{"compound": "Na2LiNi3O6", "space_group": "#4", "method": "ML-HSE", "electronic dielectric constant": 5.19}
{"compound": "Cd4Te2SeS", "space_group": "I-42m", "method": "ML-HSE", "electronic dielectric constant": 6.46}